Machine-learning estimates for materials that may not exist:

ML-r²SCAN+rVV10 run on double-layer MgAl2Te4 (remark: this method failed a lab check) finished: work of separation = 0.226 J/m²
ML-r²SCAN+rVV10 run on double-layer TaRhS3 (remark: this method failed a lab check) finished: work of separation = 0.370 J/m²
ML-r²SCAN+rVV10 run on bilayer SnSeS (remark: this method failed a lab check) finished: work of separation = 0.250 J/m²
ML-r²SCAN+rVV10 run on double-layer Zr2SiAsTe2 (remark: this method failed a lab check) finished: work of separation = 0.412 J/m²
ML-r²SCAN+rVV10 run on double-layer W2PS2 (remark: this method failed a lab check) finished: work of separation = 0.372 J/m²
ML-r²SCAN+rVV10 run on double-layer HfTiTe4 (remark: this method failed a lab check) finished: work of separation = 0.338 J/m²
ML-r²SCAN+rVV10 run on double-layer ZrNI (remark: this method failed a lab check) finished: work of separation = 0.261 J/m²
ML-r²SCAN+rVV10 run on double-layer V2Se3 (remark: this method failed a lab check) finished: work of separation = 0.344 J/m²